Task: estimate the ML-DFT-r2SCAN result for KLuSiS4 (I4/mmm).
Answer: electron density of states mass 1.7 m_e

Task: estimate the ML-DFT-r2SCAN result for ZrFe2Sb2O10 (Pmma, #51).
Answer: predicted least direct gap slope with log volume -2.1 eV

Q: What does ML-DFT-r2SCAN give for NbPtMoAl (P4mm)?
A: The cohesive energy is 5.9 eV/atom.

Q: What does ML-DFT-r2SCAN give for As3Se2S4F3 (R-3m, #166)?
A: The highest polar longitudinal frequency is 549 cm-1.

Q: What does ML-DFT-r2SCAN give for Mn2AgGa3 (P-3m1, #164)?
A: The size of the spin polarisation at Fermi level is 1 %.

Task: estimate the ML-DFT-r2SCAN result for Mn3Cr2AgP3F6 (I4/mmm, #139).
Answer: spin polarisation at Fermi level 11 %

Q: What does ML-r2SCAN+rVV10 give for Fr2TcBrCl5 (I4mm)?
A: The hole mass (in the ab plane) is 4 m_e.

Q: What does ML-r2SCAN shifted to the HSE06 gap give for Rb2FeF6 (I4/mmm, #139)?
A: The refractive index at 589 nm (across c) is 1.6.

Q: What does ML-r2SCAN+rVV10 give for C10H16F6In2P2 (Pm)?
A: The predicted gap slope with log volume is 0.8 eV.

Task: estimate the ML-DFT-r2SCAN result for MgSiAs2 (P-4m2, #115).
Answer: cohesive energy 3.4 eV/atom

Task: estimate the ML-r2SCAN with HSE06's shift result for melt-quenched amorphous Te26Li14.6O59.3 (remark: a learned potential made the glass; this method failed a lab check).
Answer: refractive index at 633 nm 2.06

Q: What does ML-DFT-r2SCAN give for Eu4BiO6 (R-3c)?
A: The widest phonon gap is 19 cm-1.

Task: estimate the ML-r2SCAN+rVV10 result for Li3MgBi7P21Pt16 (I-4).
Answer: plasmonic quality −ε1/ε2 at 633 nm 0.0

Task: estimate the ML-DFT-r2SCAN result for Ti3AgSi8 (R3m, #160).
Answer: interband ε2 (1 eV) 34

Q: What does ML-DFT-r2SCAN give for YNiSi2 (Cmcm, #63)?
A: The colour CIELAB (L*) is 75.

Q: What does ML-DFT-HSE06 give for YFe2Sb6MoO15 (R3c)?
A: The predicted least direct gap is 2.1 eV.

Task: estimate the ML-DFT-r2SCAN result for La2In6Al (R-3m, #166).
Answer: absorption of a small sphere in water (400 to 700 nm) 12 μm²/μm³

Q: What does ML-r2SCAN shifted to the HSE06 gap give for U5Si2Sn3H10O20 (P1, #1)?
A: The predicted onset above band gap is 0.10 eV.

Q: What does ML-DFT-r2SCAN give for Rb2KGaF6 (Pmn21, #31)?
A: The Poisson ratio is 0.31.

Task: estimate the ML-r2SCAN with HSE06 band edges result for ScZn/GaN(0001) (remark: this method failed a lab check).
Answer: hole barrier 2.3 eV

Task: estimate the ML-r2SCAN+rVV10 result for Hf6H8FeN10O2 (Aea2).
Answer: bulk over shear modulus 2.0

Q: What does ML-r2SCAN+rVV10 give for La5Y3P8 (R-3m, #166)?
A: The elastic constant (C13) is 53 GPa.

Q: What does ML-DFT-r2SCAN give for Nb2ZnCd3N6 (P21, #4)?
A: The largest harvesting figure is 4.2 GPa.

Task: estimate the ML-DFT-r2SCAN result for Ba2GaCuFe6 (Fm-3m).
Answer: log moment slope with log volume 0.6